Estimated by a model fitted to DFT

ML-estimated HSE06 predicts that F on C's site next to Ge on Si's site in 3C-SiC (F-43m) has a binding energy (positive if they attract) (F_C(+3) + Ge_Si(0) → F_C–Ge_Si(+3)) of 0.14 eV.
ML-HSE06 gives B on Hf's site next to interstitial C in HfO2 (Pca21) a binding energy (positive if they attract) (B_Hf(-1) + C_i(-2) → B_Hf–C_i(-3)) of 1.34 eV.
ML-predicted HSE06 predicts that Cl_N–Nb_Ga in wurtzite GaN (P6₃mc) has a binding energy (positive if they attract) (Cl_N(0) + Nb_Ga(0) → Cl_N–Nb_Ga(0)) of 0.63 eV.